Approximate values: calculated results with some random noise added.

Estimated trap depth E_c − E_t (-/2-) for the (Zr_{Al} + Ga_{Al}) complex in alpha-alumina (R3̄c) (remark: some electrons of Ga_Al–Zr_Al(-2) may be the host's own) (approximate HSE06 hybrid DFT): about 0.6 eV.
For the (Al_{Mg} + Al_{Mg}) complex in rock-salt magnesium oxide, the lowest energy found relative to the nearest-neighbour configuration for defects 4.21 Å apart in charge state +2 expected from approximate r2SCAN meta-GGA is about -0.18 eV.
For the tetragonal lead titanate (210)/cubic germanium telluride (100) heterojunction, the E_v(film) - E_v(substrate) at the approximate r2SCAN+rVV10 with HSE06 band edges level of theory is -1.99 eV.
Going by approximate HSE06 hybrid DFT, the segregation energy from bulk AlAs for In in place of Al or Ga at the interface of AlAs on GaAs(001) (1.56×10¹⁴ per cm²) should be -0.03 eV.
The value we adopt for the approximate r2SCAN (VASP, relaxed) electron Schottky barrier shift Δφ_Bn of In for Ge in plane 3 (site 3, with 2 Ge and 2 Si as neighbours) at a contact of amorphous Ti0.50(Si,Ge)0.50 on Si0.5Ge0.5, sample 3 is 0.2 eV.
For Zn interstitial migration in zinc-blende cadmium telluride (F4̄3m, charge state +2), we find the approximate HSE06 hybrid DFT migration barrier in all three dimensions to be 1.11 eV.
For reference, the approximate HSE06 hybrid DFT pair binding energy for neutral pair from neutral constituents (energy cost of separating the pair) for the (V_{O} + La_{Hf}) complex in o-hafnium oxide (Pca2₁) is about 3.82 eV.
